{"formula": "amorphous Fe46Ge33Te21 oxide", "xc": "ML-r2SCAN+rVV10", "remark": "a learned potential made the glass", "formation energy E_f [eV/atom]": -1.8}
{"formula": "β-Al0.5Ga1.5O3/β-Al0.75In0.25GaO3 on β-Al1.25In0.5Ga0.25O3(−201)", "xc": "an ML model of a dielectric-dependent hybrid+SOC", "remark": "this method failed a lab check", "conduction band step from the first layer to the second layer [eV]": 0.2}
{"formula": "amorphous B43In42N15 oxide", "xc": "ML-r2SCAN+rVV10", "remark": "a learned potential made the glass", "density (d) [g cm⁻³]": 4.7}
{"formula": "Sr₃Ca₂Al₃Sb₁₂Rh₃", "sg": "R3̄m, no. 166", "xc": "ML-r2SCAN+rVV10", "K0 [GPa]": 59}